1. MgZnCd2Te4 [Cc]: ML-HSE06+D3 (remark: without LO-TO splitting) highest phonon wavenumber at q = 0 (without LO–TO splitting) 262 cm^-1
2. Sc10Se2S5O5 [R-3m]: ML-DFT (r2SCAN) shear elastic modulus 63 GPa
3. interface between CaMo and amorphous zirconia, with 7 O/nm² at the interface: ML-DFT (r2SCAN) (remark: a learned potential made the glass; this method failed a lab check) effective work function 3.51 eV
4. WB2 on Si(110), with segregated Ca: ML-DFT (r2SCAN) γ_int 1.06 J/m²
5. Sn-Ga-In-Zn-O glass (cation ratio Sn:Ga:In:Zn = 51:25:13:11): ML-DFT (r2SCAN) (remark: a learned potential made the glass) static relative permittivity 14.2
6. amorphous Si0.59Ta0.41O0.758N0.965: ML-r2SCAN+rVV10 (remark: a learned potential made the glass) formation energy -1.87 eV atom⁻¹
7. Ba4CaYb8Ni3O20 [Immm]: ML-r2SCAN+U formation enthalpy -3.02 eV atom⁻¹
8. C14H15ClCuN2O7 [P-1]: ML-r2SCAN and r2SCAN+rVV10 static k value 4.40